Predictions of a model fitted to DFT for known or invented materials (not simulated directly).

Lead on the lithium site in lithium orthoplumbate in P4/n was studied in ML-r²SCAN with HSE06 band edges (remark: further charges may be stable), where its transition level above valence band (+1/0) equals 2.96 eV.

Within ML-HSE06 hybrid DFT, O on N's site in MgGa2GeN4 in I-42m (remark: further charges may be stable) is found to have a transition level above valence band (+1/0) of 3.41 eV.

Praseodymium on the barium site in BaWTeO5F2 in P21/c was studied in ML-HSE06 hybrid DFT (remark: further charges may be stable; 4f levels left out), where its transition level above valence band (+1/0) equals 3.44 eV.

Fluorine on the tellurium site in RbYTl2In2Te6 in P-1 was studied in ML-HSE06 hybrid DFT (remark: further charges may be stable), where its transition level above valence band (+1/0) equals 0.89 eV.

Within ML-r²SCAN+rVV10 with HSE06 band edges, copper on the scandium site in BaCuScSe3 in Cmcm (remark: further charges may be stable) is found to have a transition level above valence band (+1/0) of 0.01 eV.

An aluminum-site vacancy in Ag2Al2TeS3 in C2 was studied in ML-r²SCAN with HSE06 band edges (remark: further charges may be stable), where its transition level above valence band (+1/0) equals 0.84 eV.

Phosphorus on the sulfur site in hafnium trisulfide in P21/m was studied in ML-r²SCAN+rVV10 with HSE06 band edges (remark: further charges may be stable), where its transition level above valence band (+1/0) equals 1.05 eV.

Lithium on the magnesium site in Mg2TeSe in P3m1 was studied in ML-DD-RSH-CAM (remark: further charges may be stable), where its transition level above valence band (+1/0) equals 0.22 eV.

Calcium on the cesium site in Cs2CaH4 in I4/mmm was studied in ML-r²SCAN with HSE06 band edges (remark: further charges may be stable), where its transition level above valence band (+1/0) equals 3.63 eV.

Within ML-DD-RSH-CAM, a tellurium-site vacancy in Zn4Te3Se in P-4m2 (remark: further charges may be stable) is found to have a transition level above valence band (+1/0) of 1.22 eV.

Promethium on the calcium site in orthorhombic dicalcium germanide was studied in ML-r²SCAN with HSE06 band edges (remark: further charges may be stable; 4f levels left out), where its transition level above valence band (+1/0) equals 0.71 eV.

The arsenic self-interstitial in Na3BAs2 in P21/c was studied in ML-HSE06 hybrid DFT (remark: further charges may be stable), where its transition level above valence band (+1/0) equals 0.29 eV.

Within ML-r²SCAN with HSE06 band edges, interstitial hydrogen in Sb3O3(BO3) in C2221 (remark: further charges may be stable) is found to have a transition level above valence band (+1/0) of 2.71 eV.

Lanthanum on the cadmium site in AgCdInSe3 in Cm was studied in ML-HSE06 hybrid DFT (remark: further charges may be stable), where its transition level above valence band (+1/0) equals 0.73 eV.

Calcium on the yttrium site in yttrium orthovanadate in I41/a was studied in ML-HSE06 hybrid DFT (remark: further charges may be stable), where its transition level above valence band (+1/0) equals 0.32 eV.

Oxygen on the phosphorus site in Si3P4 in P-43m was studied in ML-HSE06 hybrid DFT (remark: further charges may be stable), where its transition level above valence band (+1/0) equals 0.62 eV.

Within ML-HSE06 hybrid DFT, lanthanum on the strontium site in strontium germanate in R-3 (remark: further charges may be stable) is found to have a transition level above valence band (+1/0) of 5.05 eV.

Oxygen on the nitrogen site in lithium nitridoborate in P21/c was studied in ML-HSE06 hybrid DFT (remark: further charges may be stable), where its transition level above valence band (+1/0) equals 3.43 eV.

Within ML-HSE06 hybrid DFT, lanthanum on the strontium site in Sr3Mg2Cu2As4 in P-3m1 (remark: further charges may be stable) is found to have a transition level above valence band (+1/0) of 0.81 eV.

Within ML-HSE06 hybrid DFT, aluminum on the magnesium site in spinel magnesium indium sulfide (remark: further charges may be stable) is found to have a transition level above valence band (+1/0) of 2.75 eV.

Within ML-HSE06 hybrid DFT, C on O's site in MgSeO4 in Cmcm (remark: further charges may be stable) is found to have a transition level above valence band (+1/0) of 3.59 eV.

Te on Sb's site in InSb in P63mc was studied in ML-HSE06 hybrid DFT (remark: further charges may be stable), where its transition level above valence band (+1/0) equals 0.35 eV.

Within ML-HSE06 hybrid DFT, aluminum on the zinc site in CsTbZnSe3 in Cmcm (remark: further charges may be stable; 4f levels left out) is found to have a transition level above valence band (+1/0) of 2.72 eV.